Surrogate-model predictions

When Fm-3m Co2FeSi(100) on P42/mnm IrO2(101) is calculated with ML-predicted r2SCAN+rVV10, the work of separation is 4.55 J/m².